Compound; Symmetry; Theory; Width of the photon-energy range with hyperbolic dispersion [eV]
Mg5Ag2; Ibam; ML-r²SCAN; 0.000
La3In2; R-3; ML-r²SCAN; 0.000